# Approximate values from a learned model for real and hypothetical materials (not calculations)

ML-r2SCAN run on GdTaO4 in P2/c finished: electronic dielectric constant = 4.41
ML-r2SCAN+U run on Ti23IrO48 in Amm2 finished: estimated energy gap = 0.69 eV